This document contains no calculations or measurements, only machine-learned estimates of what each named method would give. Some random noise has been added.

If you need the binding energy (positive if they attract) (between neutral defects) for the Sc-W pair (Sc(Ga)–W(i)) in CuAu-I ordered In0.5Ga0.5As (P-4m2, an ordered alloy), estimated HSE06 hybrid DFT gives 0.98 eV.
For the bulk-to-interface segregation energy for an interstitial Cu atom located at the Si(111)/Ti₅Sn₃ boundary (remark: an idealized interface), the estimated r2SCAN meta-GGA value is -2.1 eV.
The estimated HSE06 hybrid DFT functional places the total vacancy-dopant binding energy for the GaIn3V complex in germanium (remark: all defects neutral) at 4.03 eV.
System: the (Au(Ga) + Ca(In)) complex in CuAu-I ordered As2GaIn (P-4m2, no. 115, compositionally ordered alloy); functional: estimated HSE06 hybrid DFT; binding energy (positive if they attract) (between neutral defects): 0.5 eV.
What does estimated r²SCAN+rVV10 give for the interfacial work of separation (both surfaces relaxed, impurity retained by the one that binds it more strongly) of the Pb(111)/MoSi₂(001) junction incorporating F at 13.7 atoms per nm² (remark: this method has passed no lab check, and failed one on pairs that react)? about 0.9 J/m^2.
The estimated HSE06 hybrid DFT prediction for the binding energy (positive if they attract) (between neutral defects) of the Pd-Al pair (Pd_i–Al_C) in carbon (Fd-3m) is 6.1 eV.
What does estimated r2SCAN meta-GGA give for the segregation energy (negative when the best interface site is more stable than a site inside the semiconductor) of an interface between La and Si(001) containing substitutional Ge (remark: an idealized interface)? about -0.4 eV.
